# A fitted model's guesses for possibly hypothetical materials

When NaPuMoO8Ta in P4_2/mnm, #136 is calculated with ML-HSE, the estimated energy band gap is 2.87 eV.